Al1 Fe1 Ge2 (space group P3̄m1) / ML-r2SCAN / predicted band gap: 0.00 eV